Machine-learning estimates, not calculations

Formula, Method, Remark, Work of separation [J/m²]
BeTe(111)B (F-43m) deposited on Mg3Sb2(0001) (P-3m1), ML-r2SCAN+rVV10, -, 0.9
I4/mmm WSi2(101) on Fd-3m YNi2(111), ML-r2SCAN+rVV10, -, 3.78
C2/m HgCdO2(100) on Cmcm DyCl3(001), ML-r2SCAN+rVV10, -, 0.33
GeTe(111) (Fm-3m) deposited on Ba2ZrO4(110) (I4/mmm), ML-r2SCAN+rVV10, -, 0.67
La(001) in contact with rock salt-type ScN(001), ML-r2SCAN+rVV10, this method failed its lab check, 1.26
MgAu(111) (Pm-3m) deposited on Cs2GeF6(111) (Fm-3m), ML-r2SCAN+rVV10, this method failed a lab check: work of separation, 0.3
Zr5Si3(0001) (P6_3/mcm) deposited on V2AlC(0001) (P6_3/mmc), ML-r2SCAN+rVV10, -, 4.55
Pm-3m SrMg(100) on Fm-3m PbTe(100), ML-r2SCAN+rVV10, this method failed a lab check: work of separation, 1.13
NiSi2(110) (Fm-3m) deposited on AlP(110) (F-43m), ML-r2SCAN+rVV10, this method failed a lab check: work of separation, 1.62
Sb(0001) in contact with C(0001) (graphite type), ML-r2SCAN+rVV10, this method failed its lab check, 0.25
Ni3S2(01-12) (R32) deposited on Sn(110) (I4_1/amd), ML-r2SCAN+rVV10, -, 2.07
CsCl(110) (Pm-3m) deposited on CsCuO(110) (Cmcm), ML-r2SCAN+rVV10, -, 0.33